Learned estimates of DFT results for materials that may not exist

compound; method; remark; V_th shift [V]
amorphous SiO2/HfO2 with an oxide layer of 75% La and 25% Ca; ML-DFT-r2SCAN; "a learned potential made the glass; this method failed a lab check; the HfO2 is largely crystalline"; -0.736
amorphous SiO2/HfO2 interface modified by an oxide layer of 50 at.% Ba and 50 at.% Mo on a cation basis; ML-DFT-r2SCAN; "a learned potential made the glass; this method failed a lab check; the HfO2 is largely crystalline"; -0.851